compound; symmetry; system; theory; remark; VBM depth below vacuum [eV]
TlPb2BiAsF5; P3m1; (10-12) surface; ML-r²SCAN; -; 4.6
GdBiO2S; Cmcm; (130) surface; ML-r²SCAN; -; 5.1
Li2BaSiTe4; I-42m, no. 121; (100) surface plane; ML-r2SCAN+rVV10; -; 5.7
PtTi2O6; P21/c; (010) surface; ML-r²SCAN; -; 7.2
LiZn2InTe4; I-42m, no. 121; (102) surface plane; ML-r²SCAN; -; 5.5
CaPr2Ag2SnSe4S2; P21, no. 4; (010) surface plane; ML-r²SCAN; 4f levels left out; 5.1
La2MoO6; I-42m, no. 121; (103) surface plane; ML-r²SCAN; -; 6.6
Sr6Co5O15; C2; (102) surface; ML-r2SCAN+U+rVV10; -; 4.5
BaMg2Sb2; P-3m1, no. 164; (01-11) surface plane; ML-r²SCAN; -; 3.9
AgAlSnO4; P4322, no. 95; (110) surface plane; ML-r²SCAN; -; 5.6
famatinite-type Ga3AlAs4; -; (102) surface plane; ML-r²SCAN; -; 5.3
LiMgSbO4; Imma, no. 74; (001) surface plane; ML-r²SCAN; -; 6.7
SrLaGeNbO6; Pc; (10-2) surface; ML-r2SCAN+U; -; 4.7
HgAsP; P41212, no. 92; (001) surface plane; ML-r2SCAN+rVV10; -; 5.0
Ni(Pb2H5)2(SO4)2; P-1, no. 2; (001) surface plane; ML-r2SCAN+rVV10; -; 4.8
FeO(PO3); Pna21, no. 33; (010) surface plane; ML-r2SCAN+U+rVV10; -; 8.1